According to ML-r2SCAN+rVV10, NaO4Ru5 (space group #194) has a volume magnetization μ0M of 0.010 T.

At the ML-r²SCAN level, Br2Ca3O4Si (space group #2) shows a cohesive energy of 5.55 eV per atom.